Estimated by a model fitted to DFT

When arsenic incorporated on the hafnium sublattice paired with indium incorporated on the hafnium sublattice in o-hafnium dioxide in #29 is calculated with surrogate hybrid DFT (HSE06) (remark: shallow levels aren't counted), the (+/2+) charge transition level above the VBM is 0.41 eV.